Formula  Symmetry  System  Functional  Remark  Result
cubic TeLa2O4  Fd-3m, cubic  -  ML-PBEsol+U  without LO-TO splitting  highest-frequency Γ mode without LO–TO splitting 584 1/cm
RhO2/F-terminated diamond(100) interface  -  -  ML-r2SCAN with HSE06 band edges  this method failed a lab check  Φ_Bn 2.49 eV
Ti2Ni2RhZnAl2  P-4m2  -  ML-r2SCAN  -  formation energy from the elements -0.66 eV per atom
As2GaTe  P63/mmc  neutral Ga vacancy, Ga-rich  ML-r2SCAN  -  E_f 1.33 eV
triclinic Cs4PdAs2Se8  P-1, triclinic  -  ML-r2SCAN+rVV10  -  hole mass 4.6 m0
TiRe(100)/CaPdF6(11-20)  -  -  ML-r2SCAN+rVV10 with HSE06 band edges  this method failed a lab check  Φ_Bn 0.85 eV
orthorhombic SrRh2O4(001) surface  Pnma, orthorhombic  -  ML-r2SCAN  -  surface energy 1.58 J m-2
AgNbO3/Ba0.5Sr0.5TiO3 (substrate: SrTiO3(001))  -  -  an ML model of a dielectric-dependent hybrid with spin–orbit coupling  this method failed a lab check  valence band offset (AgNbO3 relative to Ba0.5Sr0.5TiO3) 0.56 eV
amorphous Bi83Co10Si7 oxynitride with 44% N  -  -  ML-r2SCAN with HSE06's shift  a learned potential made the glass; this method failed a lab check  predicted Tauc gap 2.29 eV
trigonal YCu3Ni3AgSe8  P-3m1, trigonal  -  ML-r2SCAN  -  bulk modulus K 79 GPa
monoclinic C12H16INO2S  P2_1, monoclinic  -  ML-r2SCAN and r2SCAN+rVV10  -  ε_s 3.88
PbRe/a-ZrO2 interface, with 7 O/nm² at the interface  -  -  ML-r2SCAN  a learned potential made the glass  ideal work of separation with unrelaxed surfaces 1.96 J m-2
orthorhombic CsCdP3O9  Pnma, orthorhombic  Mg(Cd)  ML-HSE06  further charges may be stable  E(0/-1) - E_VBM 5.88 eV
cubic ordered CdSe0.75S0.25  P-43m, cubic  -  ML-HSE06  -  predicted band gap E_g 1.64 eV
Pm-3m PrCd(100) on I41/a HfGeO4(001)  -  -  ML-r2SCAN+rVV10 with HSE06 band edges  this method failed a lab check; 4f levels left out  Φ_Bn 1.26 eV
cubic scandium monosilicide  Fm-3m, cubic  -  ML-r2SCAN  -  plasma frequency 5.32 eV